Learned estimates of DFT results for possibly hypothetical materials (not first-principles results):

We ran an ML model of the study of a defect (r²SCAN, against HSE06's band edges) on aluminum incorporated on the germanium sublattice (AlGe) in Ge1 O5 Sc2 [C2/c] (remark: further charges may be stable) and found that its defect formation energy E_f (EF at midgap, most favorable chemical potentials) is 0.18 eV.

We ran ML-r²SCAN on a Sc3Si5/AlP(001) stack and found that its interfacial energy is 0.38 J/m^2.

When Mn in dilute solid solution in Sb (antimony) [R-3m] is calculated with ML-r²SCAN+rVV10, the impurity solution energy relative to its pure element is 0.63 eV.

We ran ML-r²SCAN on N3 Sn1 Sr2 Y1 [P63mc] (calculated at 300 K) and found that its κ_lat without phonon-isotope scattering is 6.1 W/m·K.

When amorphous zirconium titanium silicon oxide (Ti/(Zr+Ti+Si) = 0.37, Si/(Zr+Ti+Si) = 0.1) is calculated with ML-r²SCAN with HSE06's shift (remark: a learned potential made the glass; this method failed a lab check), the predicted band gap energy by the Tauc method is 4.34 eV.

When Cd2CAs2O6Cl2·5H2O(001) surface [P-1] is calculated with ML-r²SCAN+rVV10, the surface formation energy is 0.30 J/m^2.

When the Cr3Ta–amorphous Al2O3 interface, with 7 interfacial O atoms per nm² is calculated with ML-r²SCAN (remark: a learned potential made the glass), the work of separation with slabs frozen at the interface geometry is 2.02 J/m^2.

When Mg9ScGa3Ag8 [Amm2] is calculated with ML-r²SCAN, the bulk modulus K is 68 GPa.

We ran ML-r²SCAN with HSE06 band edges on aluminum incorporated on the zirconium sublattice (AlZr) in Ca1 O8 Te1 Zr2 [Cmmm] (remark: further charges may be stable) and found that its E(0/+) - E_VBM is 1.08 eV.

When P63/mmc C(0001) on a P-3m1 Li2CeN2(0001) substrate is calculated with ML-r²SCAN+rVV10 with HSE06 band edges (remark: this method failed a lab check), the barrier height ΦBn is 2.29 eV.

We ran ML-r²SCAN with HSE06 band edges on aluminum incorporated on the magnesium sublattice (AlMg) in CaMgSi (calcium magnesium silicide) [Pnma] (remark: further charges may be stable) and found that its E(0/+) - E_VBM is 0.27 eV.

We ran ML-r²SCAN on a-SiTaTiScOx (Si:Ta:Ti:Sc = 33:27:24:16) (remark: a learned potential made the glass) and found that its energy of formation (E_form) is -3.03 eV/atom.